# Learned estimates of DFT results for known or invented materials

crystal & space group & case & functional & remark & result \\
\hline
GaN(10-10) contacted by CoSn2 & - & - & ML-r2SCAN & - & interfacial energy 1.40 J m⁻² \\
BeCN2 & I-42d & oxygen-for-nitrogen substitution (O(N)) & ML-r²SCAN with HSE06 band edges & further charges may be stable & donor level (+1/0) above Ev 3.19 eV \\
CrV3(PO4)6 & R3 & - & ML-r²SCAN+U and HSE06 & - & εs 15.5 \\
fcc Pt & - & single palladium impurity atom & ML-r2SCAN & - & E_sol relative to the pure solute element -0.21 eV \\